Estimates for ideal, clean interfaces

{"formula": "TiAl(101) (P4/mmm) deposited on MgAl2C2(0001) (P-3m1)", "xc": "ML-estimated r²SCAN+rVV10", "remark": "this method failed a lab check: work of separation", "separation work [J m-2]": 2.12}
{"formula": "P4/mmm BaNb4O6(001) on P63/mmc LiO(10-10)", "xc": "ML-estimated r²SCAN+rVV10", "remark": "this method failed a lab check: work of separation", "separation work [J m-2]": 0.97}
{"formula": "Zr2Se(010) (Pnnm) deposited on V(111) (Im-3m)", "xc": "ML-estimated r²SCAN+rVV10", "separation work [J m-2]": 3.54}
{"formula": "cubic perovskite-structured SrMoO3(110)/Os(0001) interface", "xc": "ML-estimated r²SCAN+rVV10", "remark": "this method has passed no lab check, and failed one on pairs that react", "ideal work of separation (W_sep) [J m-2]": 2.32}